Estimated by a model fitted to DFT

film of Pt<sub>3</sub>Ge<sub>2</sub>(101) [Pnma] on Ti(0001) [P6<sub>3</sub>/mmc] | ML-r2SCAN+rVV10 | work per unit area to separate the interface into two free surfaces 4.35 J/m²
P63/mmc Pm(0001) on I-42d AgAlTe2(110) | ML-r2SCAN+rVV10 (remark: this method failed a lab check: work of separation) | work per unit area to separate the interface into two free surfaces 1.65 J/m²
film of PtCoO<sub>2</sub>(0001) [R-3m] on BaTe(100) [Fm-3m] | ML-r2SCAN+rVV10 (remark: this method failed a lab check: work of separation) | work per unit area to separate the interface into two free surfaces 2.37 J/m²
film of MnO<sub>2</sub>(100) [P4<sub>2</sub>/mnm] on ZnCN<sub>2</sub>(100) [I-42d] | ML-r2SCAN+rVV10 | work per unit area to separate the interface into two free surfaces 1.04 J/m²
film of Zr<sub>2</sub>Se(010) [Pnnm] on Na(110) [Im-3m] | ML-r2SCAN+rVV10 | work per unit area to separate the interface into two free surfaces 1.01 J/m²
film of CaF<sub>2</sub>(111) [Fm-3m] on ZnS(0001)B [P6<sub>3</sub>mc] | ML-r2SCAN+rVV10 | work per unit area to separate the interface into two free surfaces 0.38 J/m²
Pm-3m VIr3(111) on P-3c1 Mg4Nb2O9(0001) | ML-r2SCAN+rVV10 (remark: this method failed a lab check: work of separation) | work per unit area to separate the interface into two free surfaces 0.95 J/m²
film of Ti<sub>3</sub>InN(111) [Pm-3m] on MoTe<sub>2</sub>(0001) [P6<sub>3</sub>/mmc] | ML-r2SCAN+rVV10 (remark: this method failed a lab check: work of separation) | work per unit area to separate the interface into two free surfaces 1.24 J/m²